Formula, Symmetry, Method, Transverse elastic wave velocity v_t [km s⁻¹]
AlZnAg₆, P4/mmm, ML-r²SCAN, 1.65
Sr₂ZrTi, P3̄m1, ML-r²SCAN, 1.97
CuPd₃Y₄, Cm, ML-r²SCAN, 1.90
Bi₃SnY₁₂, P4/mmm, ML-r²SCAN, 2.14
Al₁₀CoMn₃, P6₃/mmc, ML-r²SCAN, 4.43
Ga₄RhLa₂, Amm2, ML-r²SCAN, 2.05
Nb13CrSi6B9, P4/m, ML-r²SCAN, 4.83
NbBaF₇, P2₁/m, ML-r²SCAN, 2.19
Mg2Co4Al, I4/mmm, ML-r²SCAN, 3.15
Pt₂Co₅Sn₄, P2/m, ML-r²SCAN, 2.29
Mn3Pt4Ni, I4/mmm, ML-r²SCAN, 2.52
CoScSi, P4/nmm, ML-r²SCAN, 4.06
ZrSc₃P₄, Pm3̄m, ML-r²SCAN, 4.51
K2(NH3)2Se2, C2/m, ML-r²SCAN, 1.77
RbSrSF, P4/nmm, ML-r²SCAN, 2.23
S₃NiN, Cmcm, ML-r²SCAN, 2.57